Wherever a method is named below, the value is a machine-learned estimate of what it would give, not a calculation or measurement. Some random noise has been added.

Using estimated DFT-HSE06, we find that the pair binding energy (positive means attraction) for neutral defects for the Hf_Si-Na_i associate in silicon-I is 1.1 eV.
Applied to As on N's site next to B on Al's site in wurtzite AlN (P63mc), estimated DFT-HSE06 gives the pairing energy (neutral defects, positive = bound) as about 2.0 eV.
For a system consisting of the Hf5Ga3 (relaxed from COD 1523286)/SiGe(110) heterointerface hosting one zinc atom in place of a host Si atom (remark: an idealized interface), the estimated DFT-r2SCAN interfacial dopant segregation energy is -1.22 eV.
For the E$_{bind}$ (positive if bound) for neutral pair from neutral constituents of the Cl-Zr pair (Cl$_{\mathrm{i}}$–Zr$_{\mathrm{i}}$) in Cu$_2$O (Pn-3m), estimated DFT-HSE06 yields about 2.7 eV.
The capture energy (drop in energy on adding one neutral interstitial to the neutral cluster) for interstitial tantalum added to a dopant-vacancy complex of composition C4V in Si, according to estimated DFT-HSE06, is 4.8 eV.
Going by estimated DFT-HSE06, the interstitial trapping energy (energy before capture minus energy after, neutral charge states throughout) for an extra silver atom between lattice sites bound to the N3V complex in diamond cubic Si (Fd-3m) should be 3.1 eV.
Method: estimated DFT-HSE06; property: binding energy (positive if they attract) (between neutral defects); structure: a defect pair of Pt on the Zr site and interstitial Zn in zircon (ZrSiO4); value: 6.1 eV.
The predicted interface segregation energy for nitrogen at a site normally held by Si in the interfacial region of HfRu/Si(110) (remark: an idealized interface), using estimated DFT-r2SCAN, is about -3.3 eV.
If you need the binding energy of the complex (neutral defects, isolated defects minus complex) for the gallium–lanthanum complex (Ga_{B}–La_{B}) in zinc blende boron monoarsenide, estimated DFT-HSE06 gives about 0.6 eV.
Using estimated DFT-r2SCAN, we find that the segregation energy (energy change on moving the dopant from inside the semiconductor to its most stable interface site) for tin on the Ge sublattice at the boundary between Ge(001) and a film of Cr (remark: an idealized interface) is -0.6 eV.
The estimated DFT-HSE06 result for the pairing energy for neutral pair from neutral constituents (energy cost of separating the pair) of Cr on Si's site next to interstitial Cu in zinc-blende SiGe (F-43m, an ordered alloy) is 1.7 eV.
When silver at an interstitial site held at a monovacancy with one Te substituted in its first shell in diamond-cubic Ge (Fd3̄m) is treated with estimated DFT-HSE06, the capture energy (drop in energy on adding one neutral interstitial to the neutral cluster) is 2.9 eV.
The estimated DFT-r2SCAN result for the work of separation (relaxed separated slabs minus the joined interface, per unit area, with the impurity on its preferred side) of Sb(0001) bonded to Mo-terminated SrMoO3(001) with 9.6 fluorine atoms per square nanometre in between (remark: not checked against measurements) is 0.04 J m⁻².
The table lists the estimated DFT-r2SCAN segregation energy (dopant energy at the best interface site minus that inside the semiconductor) for an interstitial hafnium atom at an interface site in the Gd/Si(001) stack (remark: an idealized interface) as -1.9 eV.
Q: What is the estimated DFT-r2SCAN interfacial segregation energy for the ZrAg/Si(001) heterointerface hosting a single tungsten interstitial (remark: an idealized interface)? A: -3.7 eV.
Entry for a H–H defect pair (H(O)–H(i)) in sinoite (Si2N2O): estimated DFT-HSE06 pair binding energy (neutral defects, positive means attraction) = 2.0 eV.
Next is the Cu_i defect sitting between the a-Ta0.7Ga0.3O2.2 film and the Si(001) surface (remark: an idealized interface; a learned potential made the glass), where estimated DFT-r2SCAN puts the segregation energy (minimum dopant energy over interface sites minus its energy within the semiconductor) at -1.02 eV.
